Ba2B4Se13 [#14] was studied in ML-r²SCAN, where its CBM effective mass equals 1.6 m_0.
Within ML-r²SCAN, BaCaGeO4 [#11] is found to have a CBM effective mass of 0.5 m_0.